Estimates for ideal, clean interfaces

Compound	Method	Remark	Result
Fm-3m Pt(110) on Pnma ZrGe(001)	ML-estimated r2SCAN+rVV10	-	separation work 4.21 J/m²
tetragonal MnIr(110) deposited on cubic Ba3SnO(110)	ML-estimated r2SCAN+rVV10	-	separation work 1.48 J/m²
Sr-terminated SrHfO3(010) (orthorhombic perovskite type)–Ca(001) interface	ML-estimated r2SCAN+rVV10	this method failed a lab check: a work of adhesion's change between two substrates	ideal work of separation (W_sep) 0.62 J/m²
rhombohedral MoB2(10-14) deposited on antiperovskite Ti3InN(111)	ML-estimated r2SCAN+rVV10	-	separation work 4.33 J/m²
rhombohedral ZnPdF6(0001) deposited on orthorhombic RuGa2(001)	ML-estimated r2SCAN+rVV10	-	separation work 3.05 J/m²
orthorhombic ScSi(111) deposited on cubic YH2(111)	ML-estimated r2SCAN+rVV10	-	separation work 1.7 J/m²
trigonal Ta2C(01-11) deposited on tetragonal Ba4As2O(101)	ML-estimated r2SCAN+rVV10	this method failed a lab check: work of separation	separation work 1.14 J/m²
cubic LaPd3(111) deposited on β-Ta2N(0001)	ML-estimated r2SCAN+rVV10	-	separation work 3.86 J/m²
MoO3(100) (molybdite type)–Ba(110) interface	ML-estimated r2SCAN+rVV10	this method failed a lab check: a work of adhesion's change between two substrates	ideal work of separation (W_sep) 3.84 J/m²
I4/mmm NbPd3(101) on I41/amd Sn(100)	ML-estimated r2SCAN+rVV10	-	separation work 2.94 J/m²
BaF2(111) (fluorite type)–Al3Sc(111) interface	ML-estimated r2SCAN+rVV10	this method failed a lab check: a work of adhesion's change between two substrates	ideal work of separation (W_sep) 0.55 J/m²
bcc Ra(100) deposited on CrB-type TaB(010)	ML-estimated r2SCAN+rVV10	-	separation work 1.76 J/m²